## tetragonal RbAsH<sub>2</sub> (I4/mcm)
ML-r²SCAN with spin–orbit coupling results
valence-band spin splitting Δ<sub>v</sub>: 0.00 meV

## rhombohedral Er<sub>9</sub>Ag<sub>10</sub>Sn<sub>5</sub>Se<sub>28</sub> (R-3m)
ML-r²SCAN+rVV10 results
DFT+SOC formation energy: -1.07 eV/atom

## Mg4Ga3Al (I4/mcm)
ML-r²SCAN results
R(633 nm): 72.7 %

## orthorhombic Sc<sub>6</sub>Ni<sub>2</sub>Pt (Immm)
ML-r²SCAN results
R(550 nm): 53.9 %

## orthorhombic AlVO<sub>4</sub> (aluminium vanadate) (Cmcm), Al<sub>i</sub>, in the growth regime where the defect forms most readily
ML-r²SCAN with HSE06 band edges results
remark: further charges may be stable
formation energy E<sub>f</sub> of the defect with charge +2 for a Fermi level at the top of the valence band: -2.87 eV

## monoclinic Ba<sub>3</sub>Sc<sub>2</sub>P<sub>4</sub> (C2/c), neutral v<sub>Ba</sub>, Ba-rich
ML-r²SCAN+rVV10 results
unrelaxed E<sub>form</sub>: 5.4 eV

## orthorhombic ZrNi<sub>2</sub>Nb<sub>6</sub> (Immm)
ML-r²SCAN results
cell volume per atom: 16.9 Å³/atom

## tetragonal Mg<sub>4</sub>Ta<sub>2</sub>Te<sub>2</sub>N<sub>3</sub> (P4<sub>2</sub>/mmc)
ML-r²SCAN results
DOS at the Fermi level: 0.242 per eV per atom

## Bi7PdO5F13 (C2)
ML-r²SCAN shifted to the HSE06 gap results
Abbe value: 30.2

## hexagonal Sr<sub>2</sub>HSnN (P6<sub>3</sub>mc)
ML-r²SCAN+rVV10 results
B/G: 1.49

## orthorhombic YRh<sub>3</sub>Zn<sub>2</sub> (Cmcm)
ML-r²SCAN results
DOS at the Fermi level: 0.493 per eV per atom

## hexagonal HoAl<sub>2</sub> (P6/mmm)
ML-r²SCAN results
product of resistivity and electron mean free path along the least favourable axis: 19.5 ×10⁻¹⁶ Ω m²

## tetragonal Ga<sub>2</sub>Hg<sub>3</sub> (P4/nmm)
ML-r²SCAN+rVV10 results
DOS at the Fermi level: 0.314 per eV per atom

## orthorhombic V<sub>2</sub>O<sub>5</sub> (vanadium(V) oxide) (Pmmn), N<sub>O</sub>
ML-r²SCAN+rVV10 with HSE06 band edges results
remark: further charges may be stable
(+1/0) thermodynamic transition level below the conduction band edge: 1.80 eV

## monoclinic Ge(CO<sub>3</sub>)<sub>2</sub> (P2<sub>1</sub>/c)
ML-HSE06 results
reflectance in the transparent region below the gap: 0.0596

## orthorhombic La<sub>2</sub>Au<sub>2</sub>Ge<sub>3</sub> (Cmcm)
ML-r²SCAN results
interband part of Im ε(ω) at a photon energy of 5 eV: 8.06